Estimated by a model fitted to DFT

{"formula": "wurtzite zinc(II) oxide", "case": "Bi hopping between interstitial positions, q = +1", "xc": "ML-estimated r2SCAN meta-GGA", "migration barrier [eV]": 0.84}
{"formula": "monoclinic zirconium oxide", "case": "Bi hopping between interstitial positions, q = +1", "xc": "ML-predicted r2SCAN meta-GGA", "migration barrier [eV]": 2.22}